compound, space group, functional, nc(589 nm)
Bi2TeSeBr2, P3m1, ML-r2SCAN shifted to the HSE06 gap with spin–orbit coupling, 3.40
GdPaN2Te, I4mm, ML-r2SCAN shifted to the HSE06 gap, 3.33
MgCr2TiO6, R3, ML-r2SCAN+U shifted to the HSE06 gap, 2.24
Pb2MgS5, P-42_1c, ML-r2SCAN shifted to the HSE06 gap, 3.12
K2Zr3AsPb3Br23, C2/m, ML-r2SCAN+rVV10 shifted to the HSE06 gap, 2.28
Na3Bi2Cl9, P321, ML-r2SCAN+rVV10 shifted to the HSE06 gap, 1.95
Sn(HF2)2, Fddd, ML-r2SCAN shifted to the HSE06 gap, 1.63
Sr3Ga4O9, Cmm2, ML-r2SCAN shifted to the HSE06 gap, 1.78
RbLaMnS3, Cmcm, ML-r2SCAN+rVV10 shifted to the HSE06 gap, 2.31
TiMo2Se2S4, P3m1, ML-r2SCAN+rVV10 shifted to the HSE06 gap, 3.23
SrBiO2I, Cmcm, ML-r2SCAN shifted to the HSE06 gap with spin–orbit coupling, 2.28
Ba4BiPO, Cmcm, ML-r2SCAN+rVV10 shifted to the HSE06 gap, 3.44
Ba3Ga3NbGe2O14, P321, ML-r2SCAN shifted to the HSE06 gap, 1.90
Rb2TiF6, P6_3mc, ML-r2SCAN shifted to the HSE06 gap, 1.50
Ba4ZnCuF12, P3, ML-r2SCAN shifted to the HSE06 gap, 1.52
Ca3GaP3, P6_3/m, ML-r2SCAN shifted to the HSE06 gap, 3.37
Cs2Te3, Cmc21, ML-r2SCAN shifted to the HSE06 gap, 3.13
LaMnInO5, C2/m, ML-r2SCAN shifted to the HSE06 gap, 2.32
Mg2CdSnS4, R3m, ML-r2SCAN shifted to the HSE06 gap, 2.74
GeSi2N4, P-3, ML-r2SCAN shifted to the HSE06 gap, 2.04
Ba3Sr6V2P4O24, Cm, ML-r2SCAN shifted to the HSE06 gap, 1.79
KBaPaS4, I4mm, ML-r2SCAN+rVV10 shifted to the HSE06 gap, 2.46
Sr2DyAlSeI4O13, P2_1, ML-r2SCAN shifted to the HSE06 gap, 1.95
Zr2N2Se, Immm, ML-r2SCAN shifted to the HSE06 gap, 2.74
RaZnSbBr, Fddd, ML-r2SCAN+rVV10 shifted to the HSE06 gap, 3.22
CaAs2O4, C2/c, ML-r2SCAN shifted to the HSE06 gap, 1.90
RaTi3Ni2O8(OH)2, R-3m, ML-r2SCAN+U shifted to the HSE06 gap, 2.12
Ca3Cd3Ga2As10, C2/c, ML-r2SCAN shifted to the HSE06 gap, 4.24
Rb2AgVSe4, Fddd, ML-r2SCAN+rVV10 shifted to the HSE06 gap, 2.69
Rb2KInAs2, Ibam, ML-r2SCAN+rVV10 shifted to the HSE06 gap, 3.23
BaScO4, P2_12_12_1, ML-r2SCAN+U shifted to the HSE06 gap, 1.97
Sr7Ge(BO3)6, R-3, ML-r2SCAN shifted to the HSE06 gap, 1.71